Machine-learning estimates, not calculations

Ir(001) bonded to Al-terminated Ta2AlC(0001) (211 MAX structure) was studied in ML-predicted r²SCAN+rVV10 (remark: this method has passed no lab check, and failed one on pairs that react), where its work of separation (WoS) equals 5.9 J/m2.